Zr3Os2LaZn3 [Pm-3m] was studied in ML-DFT-r2SCAN, where its bulk over shear modulus equals 2.72.

Within ML-r2SCAN+rVV10, C₁₂H₁₂Cl₄CuN₂ [P1̄] is found to have a distance to the next conduction band of its spin of 0.52 eV.

Within ML-r2SCAN + SOC, BaHfSn2O7 [P-1] is found to have a conduction spin splitting of 0.0 meV.

Mg₅PbS₆ [C2/m] was studied in ML-r2SCAN+rVV10, where its cohesive energy equals 3.99 eV/atom.

Within ML-DFT-r2SCAN, BaRhZn₂ [Cmcm] is found to have a resistivity times mean free path along best axis of 13.5 ×10⁻¹⁶ Ω m².

Within ML-r2SCAN+rVV10, Pnma MoO3(100) on C2/c CaAl4O7(11-1) is found to have an interface dipole of 0.10 eV.

TiHf₃O₈ [C2] was studied in ML-DFT-r2SCAN, where its strongest infrared line equals 407 cm-1.

Within ML-DFT-r2SCAN, Sc₄Ga₈Co₃Cu₉ [P4/mmm] is found to have a rms Fermi velocity of 3.58 ×10⁵ m/s.

Hf₃Ge₂Ni [P4/mmm] was studied in ML-DFT-r2SCAN, where its elastic constant (C13) equals 99 GPa.

Within ML-r2SCAN+U and HSE06, BaCo2GeO6 [P-1] is found to have an electronic polarisability of 15.9 Å³ per formula unit.

Within ML-DFT-r2SCAN, HfYZn₄ [Imm2] is found to have a reflectance (633 nm) of 56.1 %.

Within ML-DFT-r2SCAN, Mo₂OsY₂N [P3m1] is found to have a volume of 17.2 Å³/atom.